Machine-learning estimates, not calculations

## diamond (C), complex of Sn in place of one C atom and Y on the C site
ML-predicted HSE06 results
pair binding energy (Sn_C(0) + Y_C(+2) → Sn_C–Y_C(+2)): 3.96 eV

## InGaZnO4 (space group P2/m), first-neighbour pair formed by an extra Zn atom between lattice sites and the Y_Ga substitutional defect, an ordered alloy
estimated HSE06 results
energy lowering upon pairing, Y_Ga(0) + Zn_i(+2) → Y_Ga–Zn_i(+2): 0.33 eV

## zinc-blende GaAs, B_Ga substitution next to Sr substituting for Ga
ML-predicted HSE06 results
reaction energy gain for B_Ga(0) + Sr_Ga(-1) → B_Ga–Sr_Ga(-1): 0.34 eV

## bixbyite Y2O3, complex of Hf replacing an Y atom and Zn in place of one Y atom
ML-predicted HSE06 results
pair binding energy (Hf_Y(0) + Zn_Y(-3) → Hf_Y–Zn_Y(-3)): 0.48 eV

## ferroelectric orthorhombic HfO2, substitutional Li on the Hf site and K substituting for Hf side by side
ML-predicted HSE06 results
binding energy (positive if they attract) (K_Hf(-1) + Li_Hf(0) → K_Hf–Li_Hf(-1)): 2.14 eV

## w-AlN, one Zn atom in place of a host Al atom as a nearest neighbour of the Mo_Al substitutional defect
ML-estimated HSE06 results
binding energy (positive if they attract) (Mo_Al(+2) + Zn_Al(-1) → Mo_Al–Zn_Al(+1)): 1.11 eV

## molybdenite (MoS2) (space group P63/mmc), single Te atom replacing S and interstitial Mn side by side
ML-estimated HSE06 results
binding energy (attraction positive) for Te_S(0) + Mn_i(0) → Te_S–Mn_i(0): -0.03 eV

## α-Al2O3, Be on Al's site next to interstitial Cr
ML-estimated HSE06 results
binding energy (positive if they attract) (between neutral defects): 5.29 eV

## zinc-blende AlAs, first-neighbour pair formed by La on the Al sublattice and one K atom in an interstitial position
ML-estimated HSE06 results
binding energy (attraction positive) for La_Al(0) + K_i(+1) → La_Al–K_i(+1): 0.17 eV

## diamond-cubic Ge (space group Fd-3m), Be_Ge-Li_i pair
ML-HSE06 results
binding energy (Fermi level at the conduction band's bottom): 0.65 eV

## rutile SnO2 (space group P42/mnm), barium in place of one tin atom paired with gallium replacing an oxygen atom
surrogate HSE06 results
binding energy with pair and constituents neutral: 4.47 eV

## wurtzite BeO, Nb on Be's site next to a vacancy of O
ML-predicted HSE06 results
binding energy (positive if they attract) (Nb_Be(0) + v_O(0) → Nb_Be–v_O(0)): 3.13 eV

## rhombohedral LaAlO3, Al vacancy beside a Na_La substitution
ML-estimated HSE06 results
equilibrium binding energy at the conduction band's bottom: -0.9 eV

## c-Si, complex of an Ag_Si substitution and interstitial O
estimated HSE06 results
fixed-charge binding energy (q = 0): 0.5 eV

## Hf0.5Zr0.5O2 in hafnia's polar orthorhombic form, with Hf and Zr in alternate (001) planes, N_i interstitial beside Na substituting for Hf
ML-predicted HSE06 results
binding energy of the pair in charge state +1: 2.28 eV

## A-La2O3, N at a site normally held by O paired with N occupying one O site at nearest-neighbour distance
ML-HSE06 results
pair binding energy at total charge +1: 1.74 eV

## zinc-blende GaP, Be on Ga's site next to interstitial C
ML-predicted HSE06 results
binding energy (positive if they attract) (between neutral defects): 1.93 eV

## rutile GeO2, Na_Ge-Sr_Ge pair
estimated HSE06 results
fixed-charge binding energy for Na_Ge(-2) + Sr_Ge(-2) → Na_Ge–Sr_Ge(-4): -0.42 eV

## 4H-SiC, As on Si's site next to S on C's site
surrogate HSE06 results
binding energy of the neutral pair: 1.05 eV

## wurtzite GaN, one W atom in place of a host Ga atom and P substituting for N on neighbouring sites
estimated HSE06 results
reaction energy gain for P_N(0) + W_Ga(0) → P_N–W_Ga(0): 0.56 eV

## rock-salt MgO, Ca on Mg's site next to Cd on Mg's site
ML-HSE06 results
binding energy (positive if they attract) (Fermi level at mid-gap): 0.02 eV

## anatase TiO2, N_i defect in the first coordination shell of substitutional Ag on the Ti site
ML-estimated HSE06 results
binding energy (positive if they attract) (Ag_Ti(-3) + N_i(-1) → Ag_Ti–N_i(-4)): 0.05 eV

## β-Ga2O3, Cu-on-Ga substitution with B occupying one Ga site as its nearest neighbour
ML-HSE06 results
E_B (neutral): 0.4 eV

## β-Si3N4 (space group P63/m), interstitial Mn adjacent to Ge at a site normally held by Si
ML-HSE06 results
binding energy (positive if they attract) (Fermi level at mid-gap): 0.29 eV

## cubic GaSb, Ta_Ga-Cr_i pair
ML-estimated HSE06 results
fixed-charge binding energy (q = 0): 0.33 eV

## zinc-blende InP (space group F-43m), Mn_i defect adjacent to S occupying one P site
ML-predicted HSE06 results
binding energy (positive if they attract) (between neutral defects): 0.07 eV

## wurtzite ZnO (space group P63mc), nearest-neighbor pair of Sc on the Zn site and Al at a Zn site
ML-predicted HSE06 results
binding energy (positive if they attract) (Al_Zn(+1) + Sc_Zn(+1) → Al_Zn–Sc_Zn(+2)): -0.45 eV

## ZnTe (space group F-43m), interstitial Li next to an extra, interstitial Mn atom
ML-estimated HSE06 results
neutral binding energy: 0.65 eV

## monoclinic ZrO2, tin substituting for zirconium paired with interstitial chromium
ML-predicted HSE06 results
reaction energy gain for Sn_Zr(-2) + Cr_i(0) → Sn_Zr–Cr_i(-2): 0.47 eV

## 2H-WS2 (space group P63/mmc), Mo substituting for W immediately neighbouring Al substituting for W
ML-HSE06 results
binding energy of the neutral pair: -0.15 eV

## In0.5Ga0.5As, with In and Ga in alternate (001) planes (the real alloy is mostly random), In at a Ga site paired with W on the Ga site
surrogate HSE06 results
binding energy, neutral complex from neutral partners: 0.03 eV

## cuprite Cu2O, Cl-on-O substitution paired with the Cl_O substitutional defect at nearest-neighbour distance
estimated HSE06 results
binding energy of the pair in charge state 0: 0.42 eV